Learned estimates of DFT results for possibly hypothetical materials (not first-principles results).

- C12H10CoTi2O6 (space group C2/c): ML-r²SCAN+rVV10 shear modulus 10.9 GPa
- CuNi₁₁Pt₃SbZn₂ (space group #5): ML-r²SCAN shear modulus 75 GPa
- YTlS3 (space group Pnma): ML-r²SCAN+rVV10 shear modulus 22.2 GPa
- Co-Au compound Co₄Au₁₃ (space group #12): ML-r²SCAN shear modulus 28.9 GPa
- zinc chromium antimonide (ZnCrSb) (space group #62): ML-r²SCAN+rVV10 shear modulus 31.2 GPa
- Sr-Co-Ti compound Sr₂CoTi₈ (space group #123): ML-r²SCAN shear modulus 30.2 GPa
- CCl₂Hf₂ (space group #164): ML-r²SCAN shear modulus 25.7 GPa
- Cr₄GeInN₂ (space group #187): ML-r²SCAN shear modulus 78 GPa